Machine-learning estimates, not calculations

[estimated r2SCAN+rVV10] Cmce KO(010) on R-3m NaLuS2(0001): work of separation = 0.9 J/m²
[estimated r2SCAN+rVV10] I-42d ZnSiAs2(100) on P4/nmm CaHCl(001): work of separation = 0.29 J/m²
[estimated r2SCAN+rVV10] Al (001)/Nb2C (01−12) stack (remark: this method has passed no lab check, and failed one on pairs that react): work of separation = 3.15 J/m²
[estimated r2SCAN+rVV10] Ba5Ta4O15 (0001)/B6P (0001): work of separation = 0.37 J/m²
[estimated r2SCAN+rVV10] Fm-3m TaC(100) on Pm-3m LaZn(110): work of separation = 2.26 J/m²
[estimated r2SCAN+rVV10] Cu (111)/YVO4 (100) stack (remark: this method failed a lab check: a work of adhesion's change between two substrates): work of separation = 0.74 J/m²
[estimated r2SCAN+rVV10] TaAs2 (20-1)/MgGeN2 (100) (remark: this method failed a lab check: work of separation): work of separation = 1.47 J/m²
[estimated r2SCAN+rVV10] PtIn2 (111)/AlTi4N3 (0001): work of separation = 3.12 J/m²
[estimated r2SCAN+rVV10] Y2C (10-14)/Ho (10-10): work of separation = 1.86 J/m²
[estimated r2SCAN+rVV10] AlN (0001)B/B6P (0001): work of separation = 5.17 J/m²
[estimated r2SCAN+rVV10] La (001)/corundum-type Al2O3 (11−20) stack (remark: this method failed a lab check: a work of adhesion's change between two substrates): work of separation = 1.4 J/m²
[estimated r2SCAN+rVV10] Ti3AlC2 (0001)/NbTe2 (20-1): work of separation = 2.43 J/m²
[estimated r2SCAN+rVV10] Mo2N (101)/Mg2Si (110) (remark: this method failed a lab check: work of separation): work of separation = 3.16 J/m²
[estimated r2SCAN+rVV10] LaRh2 (111)/Fe3C (110): work of separation = 2.68 J/m²
[estimated r2SCAN+rVV10] Pb (111)/B2O3 (01−11) stack (remark: this method failed a lab check: a work of adhesion's change between two substrates): work of separation = 0.27 J/m²
[estimated r2SCAN+rVV10] Pt2Si (100)/ThN (111): work of separation = 3.8 J/m²
[estimated r2SCAN+rVV10] CaCd2P2 (0001)/Ba3V2O8 (0001): work of separation = 0.49 J/m²
[estimated r2SCAN+rVV10] LaS (100)/ScSe (100): work of separation = 0.66 J/m²
[estimated r2SCAN+rVV10] Fm-3m Fe3Al(110) on Fm-3m Na2S(111) (remark: this method failed a lab check: work of separation): work of separation = 0.67 J/m²
[estimated r2SCAN+rVV10] AlGaN2 (100) [wurtzite (11-20)]/K2S3 (010): work of separation = 0.91 J/m²
[estimated r2SCAN+rVV10] K (110)/ScPO4 (100) stack (remark: this method failed a lab check: a work of adhesion's change between two substrates): work of separation = 0.67 J/m²
[estimated r2SCAN+rVV10] Im-3m Li(100) on I4/mcm Ta2Ni(110): work of separation = 2.46 J/m²
[estimated r2SCAN+rVV10] Zr (0001)/Nb2Se9 (001) (remark: this method failed a lab check: work of separation): work of separation = 3.63 J/m²
[estimated r2SCAN+rVV10] Sn (100)/NaAlF4 (010) (remark: this method failed a lab check: work of separation): work of separation = 0.21 J/m²